{"compound": "β-Ga1.5Al0.5O3/β-AlGa0.5In0.5O3 grown on β-Ga2O3(010)", "method": "an ML model of a dielectric-dependent hybrid + spin-orbit coupling", "remark": "this method failed a lab check", "hole barrier from the first layer into the second [eV]": 0.12}